These calculated values have been blurred a little, so none is exact

We ran approximate HSE06 on Ge in place of one Si atom next to an extra, interstitial O atom in 4H-SiC and found that its charge-conserving binding energy for Ge_Si(0) + O_i(0) → Ge_Si–O_i(0) is 0.25 eV. We ran approximate HSE06 on a H_i interstitial beside N replacing a B atom in h-BN (space group P63/mmc) (remark: the host may rearrange around N_B–H_i(-1)) and found that its binding energy (positive if they attract) (N_B(0) + H_i(-1) → N_B–H_i(-1)) is 1.22 eV. We ran approximate HSE06 on boron at a silicon site paired with silicon in place of one hafnium atom in zircon-type HfSiO4 and found that its transition level above valence band (-1/-2) is 5.74 eV. We ran approximate HSE06 on Zr replacing a Hf atom paired with the Hf vacancy in monoclinic HfO2 (remark: the host may rearrange around Zr_Hf–v_Hf(0); the host may rearrange around v_Hf(0)) and found that its fixed-charge binding energy (q = 0) is 0.02 eV. When Pt atom at an interstitial site with charge 0 in Sc2O3 (bixbyite) is calculated with approximate HSE06, the migration enthalpy (in all three dimensions) is 1.29 eV. When the Al_In substitutional defect in the first coordination shell of Al on the In sublattice in bixbyite In2O3 is calculated with approximate HSE06, the binding energy of the complex formed via Al_In(0) + Al_In(0) → Al_In–Al_In(0) is -0.41 eV. When substitutional Sc on the Al site and an interstitial N atom on neighbouring sites in wurtzite AlN is calculated with approximate HSE06, the neutral-state association energy is 0.99 eV. When one C atom in place of a host O atom immediately neighbouring substitutional F on the O site in beta-Ga2O3 is calculated with approximate HSE06, the ε(+1/-1) referenced to the valence band edge is 3.28 eV. When Mg on Ga's site next to a vacancy of Ga in zinc-blende GaP is calculated with approximate HSE06 (remark: Mg_Ga–v_Ga(0) can rearrange into a lower defect; Mg_Ga–v_Ga can rearrange into a lower defect; v_Ga can rearrange into a lower defect), the binding energy for E_F pinned at the valence band's top is 0.96 eV. When O-site C with an adjacent O vacancy carrying total charge 0 in wurtzite BeO is calculated with approximate r2SCAN, the migration barrier (within the (0 0 1) plane) is 2.8 eV. When Be interstitial in the +2 charge state in WSe2 (space group P63/mmc) (bulk 2H) is calculated with approximate r2SCAN, the migration energy (within the (0 0 1) plane) is 1.06 eV. When Na on Cd's site next to P on Te's site in zinc-blende CdTe is calculated with approximate HSE06 (remark: the host may rearrange around Na_Cd–P_Te(0); a lower state of Na_Cd–P_Te(0) may be missing; the host may rearrange around P_Te(+1)), the binding energy (positive if they attract) (Na_Cd(-1) + P_Te(+1) → Na_Cd–P_Te(0)) is 0.81 eV.